Surrogate-model predictions

crystal; symmetry; case; theory; remark; result
ZB GaAs; -; 1NN complex of the Ti_Ga substitutional defect with In at a site normally held by Ga; surrogate HSE06; shallow levels aren't counted; ε(+1/0) − E_V 0.68 eV
rhombohedral LaAlO3; R-3c; P occupying one O site adjacent to Sc occupying one Al site; ML-estimated HSE06; shallow levels aren't counted; thermodynamic +7/+5 level above the valence band 0.81 eV
monoclinic ZrO2; -; Sc on Zr's site next to Te on O's site; surrogate HSE06; shallow levels aren't counted; transition level above valence band (+3/+1) 1.44 eV
MgO; Fm-3m; nearest-neighbour pair of B substituting for Mg and the C_Mg substitutional defect; ML-estimated HSE06; shallow levels aren't counted; 0/-1 thermodynamic level (from VBM) 5.12 eV
beta-Ga2O3; -; As on Ga's site next to N on O's site; ML-estimated HSE06; shallow levels aren't counted; energy of the +3/+2 transition above the valence band top 0.79 eV
polar orthorhombic HfO2; -; K_Hf substitutional defect in the first coordination shell of a vacant Hf site; estimated HSE06; shallow levels aren't counted; -2/-3 thermodynamic level (from VBM) 1.98 eV
silicon; -; Pd on Si's site next to Pt on Si's site; ML-HSE06; shallow levels aren't counted; ε(+1/0) referenced to the valence band edge 0.27 eV
wurtzite GaN; -; 1NN complex of the F_i defect with one Cr atom in an interstitial position; surrogate HSE06; shallow levels aren't counted; +2/+1 charge-state transition energy above the VBM 0.8 eV
3C-SiC; -; nearest-neighbour configuration of a single C atom replacing Si and one Au atom in place of a host C atom; estimated HSE06; shallow levels aren't counted; +1/0 level relative to the VBM 0.82 eV
bixbyite In2O3; Ia-3, cubic; nitrogen substitutional on oxygen paired with a vanadium interstitial; ML-predicted HSE; shallow levels aren't counted; E(2+/4+) - E_VBM 0.58 eV
InGaZnO4; P2/m; As at a Ga site paired with a vacant In site, an ordered alloy; estimated HSE06; shallow levels aren't counted; thermodynamic charge transition level (+2/0) from the valence band 0.7 eV
BN; F-43m; Ca at a site normally held by B as a nearest neighbour of the Ni-on-B substitution; ML-predicted HSE06; shallow levels aren't counted; ε(-2/-3) above the valence band maximum 5.27 eV